amorphous silicon calcium boron aluminum oxynitride (Si₀.₅₅Ca₀.₃₁B₀.₀₇Al₀.₀₇O₀.₇₁₁N₀.₆₀₆) by ML-r2SCAN+rVV10 (remark: a learned potential made the glass) → Young's modulus 110 GPa
W (Pm-3n), dilute Sn solute by ML-r2SCAN meta-GGA → solution enthalpy referenced to the pure solute element 1.64 eV
hexagonal GeEuPt (P6₃/mmc) by ML-GW (G₀W₀@r2SCAN) → estimated bandgap energy 0.14 eV
LaRh₂ (111) on top of Si₂As₂Bi₅ (0001) (P-3m1) by ML-r2SCAN+rVV10 (remark: this method failed a lab check) → work of separation 2.09 J m-2
NbRuSb (110) with an InSe (0001) (P6₃/mmc) overlayer by ML-r2SCAN+rVV10 with HSE06 band edges → VBO (InSe − NbRuSb) -0.46 eV
CeO₂ (111) covered by Cr (110) by ML-r2SCAN+rVV10 with HSE06 band edges → n-type Schottky barrier 0.61 eV
orthorhombic CHBr₃ (Pnma) by ML-r2SCAN+rVV10 → hole eff. mass 3.01 m0
LaIr₅/6H-SiC (000-1) stack by ML-r2SCAN with HSE06 band edges (remark: this method failed a lab check) → n-type Schottky barrier 0.84 eV
hexagonal tungsten selenide WSe₂ (P6₃/mmc), selenium-site antimony by an ML model of the study of a defect (r2SCAN+rVV10, against HSE06's band edges) (remark: further charges may be stable) → defect formation energy (DFE) with E_F at the center of the band gap, under defect-favoring growth conditions 0.76 eV
SrMg (100) on top of CaSb₂O₆ (10-12), fit 2 by ML-r2SCAN+rVV10 (remark: this method failed a lab check) → work of separation 3.84 J m-2
monoclinic lithium lead cerium selenide Li₂PbCeSe₄ (P2/m), lithium-site cobalt by ML-r2SCAN with HSE06 band edges (remark: further charges may be stable) → E(0/-) - E_VBM 1.16 eV
hexagonal tin selenide SnSe₂ (P6₃mc), selenium vacancy by ML-HSE06 hybrid DFT (remark: further charges may be stable) → E(0/-) - E_VBM 1.25 eV
monoclinic TeO₄ (Cc) by ML-r2SCAN and r2SCAN+rVV10 → ε(0) 11.0
hexagonal strontium chromium zinc germanide SrCrZn₂Ge₂ (P6₃/mmc) by ML-r2SCAN meta-GGA → modulus of rigidity (G) 41.1 GPa
amorphous Sn₀.₅₂Al₀.₃₆In₀.₁₂O₁.₇₆ by ML-r2SCAN meta-GGA (remark: a learned potential made the glass) → zero-frequency dielectric constant 12.9
WN (10-12) on top of hexagonal BN (0001) by ML-r2SCAN+rVV10 (remark: this method failed a lab check) → work of separation 0.77 J m-2
triclinic N₁₀H₁₂Se₄ (P-1) by ML-r2SCAN+rVV10 (remark: without LO-TO splitting) → highest-frequency Γ mode without LO–TO splitting 3775 cm-1
amorphous In₀.₆₉Si₀.₃₁O₁.₆₆ by ML-r2SCAN+rVV10 (remark: a learned potential made the glass) → Young's modulus 93 GPa
Fm-3m VN(100) on P-1 Ca2V2O7(001) by ML-r2SCAN+rVV10 with HSE06 band edges (remark: this method failed a lab check) → n-type Schottky barrier 0.53 eV
tetragonal Li₂AlBS₄ (I-4) by ML-r2SCAN meta-GGA → ε(0) 7.0
monoclinic beryllium indium silver fluoride Be₇InAg₂₂F₃₉ (C2/c) by ML-r2SCAN meta-GGA → high-frequency relative permittivity 3.09
hexagonal Mg₁₃Pd₃ intermetallic (P6₃/mcm) by ML-r2SCAN meta-GGA → modulus of rigidity (G) 26.4 GPa
LaDyTlAgSe4 (Pmc21) by ML-r2SCAN meta-GGA → incompressibility 46.2 GPa
monoclinic Ba₂Cu₂Ga intermetallic (C2/c) by ML-r2SCAN meta-GGA → plasma energy 2.45 eV
GaSi on amorphous HfO2 by ML-r2SCAN meta-GGA (remark: a learned potential made the glass) → unrelaxed work of separation 1.52 J m-2
amorphous Si₀.₇₃Nb₀.₁B₀.₀₉N₀.₀₈ (2.131 g/cc) by ML-r2SCAN+rVV10 (remark: a learned potential made the glass) → Young's modulus 111 GPa
monoclinic Ag₃IF₂ (C2/c), (0 0 1) facet by ML-r2SCAN+rVV10 → VBM depth below vacuum 6.07 eV
Li2Hf(OH)6 (Pbcm) by ML-r2SCAN+rVV10 → CBM effective mass 1.34 m0
cubic cadmium telluride CdTe (F-43m), tellurium-site arsenic, in the growth limit that most favours this defect by ML-r2SCAN+rVV10 with HSE06 band edges (remark: further charges may be stable) → defect formation enthalpy with the Fermi energy at midgap 0.45 eV
ScRh₃/AlN (000-1) stack by ML-r2SCAN with HSE06 band edges (remark: this method failed a lab check) → n-type Schottky barrier 1.58 eV
As (01-12)–single-layer TiS₃ interface by ML-r2SCAN+rVV10 with HSE06 band edges (remark: this method failed a lab check) → n-type Schottky barrier 0.28 eV
pyrochlore Mn₂Y₂O₇, manganese antisite on the yttrium site by ML-HSE06 hybrid DFT (remark: further charges may be stable) → E(0/-) - E_VBM 1.94 eV